crystal  symmetry  functional  remark  result
Ta6ZnSn2O18  R3m  ML-r²SCAN+U and HSE06  -  static dielectric constant 79
L21 GaHfNi2 (110) surface  -  ML-r2SCAN  -  surface energy 1.8 J/m²
orthorhombic HfSi2(010)/orthorhombic CaAg(001) interface  -  ML-r²SCAN+rVV10  this method failed a lab check  work of separation 2.5 J/m²
orthorhombic ordered K0.4Rb0.6AgTe0.5S0.5  Amm2  ML-r²SCAN+rVV10  -  mean electron effective mass 0.4 electron masses